Ba3CaRu2O9 in P63/mmc was studied in ML-DFT (r2SCAN) (remark: without LO-TO splitting), where its top optical phonon equals 784 cm-1.
Within ML-r2SCAN, quasi-harmonic to first order, rhombohedral Ga4La6O15 in R3 is found to have a mean linear thermal expansion at 300 K by r2SCAN of 9 10⁻⁶/K.